K3Os(SO2)(CN)4·H2O (001) surface [P-1], from the bulk band edges | ML-r2SCAN+rVV10 | ionization potential: 4.9 eV
Na2Mn2FeH8 (11-2) surface [P-1], from the bulk band edges | ML-r2SCAN meta-GGA | ionization potential: 3.8 eV
MnGa2F6 (010) surface [C2/c], from the bulk band edges | ML-r2SCAN+U | ionization potential: 7.6 eV
Bi2Sb3As3O12 (110) surface [Pbcn], from the bulk band edges | ML-HSE06 hybrid DFT | ionization potential: 6.2 eV